A fitted model's guesses for materials that may not exist

| Crystal | Symmetry | Theory | Remark | Estimated energy band gap [eV] |
|---|---|---|---|---|
| AsCuSe2 | R-3 | ML-DFT-HSE06 | - | 1.28 |
| Mn3In2Cl8 | R-3m | ML-DFT-HSE06 | - | 4.03 |
| Tm3RuZn2 | P4/mmm | ML-DFT-HSE06 | 4f levels left out | 0.00 |
| O4PbY2 | Ama2 | ML-DFT-HSE06 | - | 3.80 |